Values estimated by a neural network for known or invented materials (not calculations):

ML-DD-RSH-CAM run on cubic CdCl8Na6 (#225), Cd-site Nd (remark: further charges may be stable; 4f levels left out) finished: transition level above valence band (+1/0) = 6.2 eV
ML-r2SCAN run on amorphous SiO2/HfO2 interface modified by an oxide layer of 50 at.% Mo and 50 at.% Te on a cation basis (remark: a learned potential made the glass; this method failed a lab check; the HfO2 is largely crystalline) finished: threshold shift = -0.65 V
ML-r2SCAN run on tetragonal B4LiPd2Re4Y (#139), neutral Pd vacancy defect, at the Pd-rich extreme finished: defect formation energy = 1.9 eV
ML-HSE06 run on monoclinic K12P20Pd15Sr8 (#10) finished: estimated band gap = 0.0 eV